Predictions of a model fitted to DFT for known or invented materials:

Calculations on the (11-24) surface of Ta3MoSe6 (space group P63/mcm) with ML-r2SCAN+rVV10 yield an E_surf of 1.15 J m-2. Calculations on a Si-on-Ga substitution in GaNdRaO₄ (space group P2₁2₁2₁) with ML-HSE (remark: further charges may be stable; 4f levels left out) yield a transition level ε(+/0) measured from the VBM of 4.98 eV. With ML-r²SCAN, we obtain for Ho4C2As (space group Cmcm) a rigidity modulus of 66 GPa. With ML-GGA-PBEsol, we obtain for Au₄In₂Nb₂Ta₄Yb (space group P3m1) a ΔEf of -0.15 eV per atom. With ML-r2SCAN+rVV10, we obtain for C₉H₈ClNO₂ (space group P1̄) a CBM effective mass of 6.2 m0. Calculations on PdCu₂Te₄ (space group Fd3̄m) with ML-r²SCAN yield a rigidity modulus of 15.5 GPa. With ML-r²SCAN, we obtain for PbRhPr (space group P6̄2m) a bulk modulus B0 of 96 GPa. With ML-r2SCAN+D3, we obtain for a-As₀.₅₈Te₀.₄₂ (remark: a learned potential made the glass) a predicted band gap Eg excluding band-tail states of 1.05 eV. Calculations on V₂Sc₂Ba₄O₉ (space group P3̄) with ML-r²SCAN yield a predicted band gap of 0.91 eV. With ML-r2SCAN+rVV10, we obtain for Cu(001)/TeO₂(100) (remark: this method failed a lab check) a W_sep of 0.74 J m-2. Calculations on a (100) slab of Zn₄HgTe₅ (space group Cmc2₁) with ML-r²SCAN yield an E_surf of 0.22 J m-2. With ML-r²SCAN, we obtain for HfN on ZnTe(001) an interface energy of 0.87 J m-2.